Estimates, from a fitted model

Rb12MnPb3Se10 displays an ML-estimated index of refraction of 2.04.

So the ML-estimated enthalpy of formation of NdIO is -3.2 eV atom⁻¹.

In addition, the ML-estimated band gap of Ba3GeAs2Se8 is 1.55 electron-volts.

SnSeO exhibits an ML-estimated lattice thermal conductivity of 1.06 W/(m K).